Hf20.4Zr13.6O62N4 glass / ML-r2SCAN (remark: a learned potential made the glass) / static relative permittivity εr: 21.9
Rb4GeO4 [C2/c] / ML-r2SCAN / electron band mass: 0.43 m_0
ruthenium boride Ru2B3 [P6_3/mmc] / ML-r2SCAN / B0: 318 GPa
LaNi2Ir3 intermetallic [P6/mmm], (10-10) surface / ML-r2SCAN / workfunction: 3.11 eV
AuIrGa5 intermetallic [R-3] / ML-r2SCAN / bare plasma frequency ωpl: 4.86 eV
Sr3Ni3Al4 intermetallic [P-1] / ML-r2SCAN / ΔHf: -0.30 eV per atom
Ti2NbFe [I4/mmm], (101) surface / ML-r2SCAN / surface energy per unit area: 2.23 J/m^2
yttrium iridium copper germanide Y2IrCu3Ge4 [P-4m2] / ML-r2SCAN / bare plasma frequency ωpl: 4.43 eV
Rh(100) on top of LaRh2(100), lattice match 4 / ML-r2SCAN+rVV10 (remark: this method failed a lab check) / work of separation W_sep: 4.23 J/m^2
La28Ba15.1O57 glass / ML-r2SCAN+rVV10 (remark: a learned potential made the glass) / elastic modulus: 54 GPa
tantalum-tellurium-selenium glass (21 at.% Ta, 31 at.% Te and 48 at.% Se) / ML-r2SCAN+rVV10 (remark: a learned potential made the glass) / ΔE_form: -0.42 eV per atom
gallium nitride GaN [F-43m], silicon substitutional on gallium / ML-HSE06 (remark: further charges may be stable) / (+/0) level relative to the valence band maximum: 2.98 eV
Ca9Y2Al8Co15Sn9 [Pm] / ML-r2SCAN / ΔHf: -0.33 eV per atom
indium chromium oxide In3CrO6 [Ia-3], (110) surface, from the bulk band edges / ML-r2SCAN+U / ionization energy: 5.74 eV
palladium tin sulfide Pd2Sn2S15 [P1] / ML-HSE06 / predicted E_gap: 1.81 eV
In0.4375Al0.5625As0.25P0.75/InP on GaAs(001) / ML-HSE06 + spin-orbit coupling (remark: this method failed a lab check) / band offset CBM(InP) − CBM(In0.4375Al0.5625As0.25P0.75): -0.34 eV
NiIn2TeSe3 [P1] / ML-r2SCAN+rVV10 / electron band mass: 1.86 m_0
tantalum nickel boride TaNiB [Pmmn] / ML-r2SCAN / bare plasma frequency ωpl: 2.73 eV
holmium iron germanide HoFeGe2 [Cmcm], (001) surface / ML-r2SCAN / surface energy per unit area: 1.08 J/m^2
SiMg on amorphous HfO2 / ML-r2SCAN (remark: a learned potential made the glass; this method failed a lab check) / effective work function (EWF): 3.33 eV
CuZn(110) on TaSi2(10−11) (C40 structure) / ML-r2SCAN+rVV10 (remark: this method failed a lab check) / work of separation W_sep: 2.82 J/m^2
YbCuIn2Al2 intermetallic [Pmma] / ML-r2SCAN / ΔHf: -0.32 eV per atom
SrCaCuBr2O2 [R3] / ML-r2SCAN and HSE06 / electronic contribution to the dielectric constant: 3.71
tin iridium sulfide SnIr4S8 [P2_1], hydrogen interstitial defect, growth conditions giving the lowest defect formation energy / ML-r2SCAN+rVV10 with HSE06 band edges (remark: further charges may be stable) / midgap formation energy: 1.41 eV